Surrogate-model predictions for known or invented materials

[ML-r2SCAN with HSE06 band edges] YGeO3 [P-31m, No. 162], native O interstitial (O_i), under the most favorable growth conditions for the defect (remark: further charges may be stable): formation energy with the Fermi level at midgap = 2.34 eV
[ML-r2SCAN with HSE06 band edges] La2Si2O7 [C2/m], C on O's site, in the growth that favours it most (remark: further charges may be stable): formation energy with the Fermi level at midgap = 3.77 eV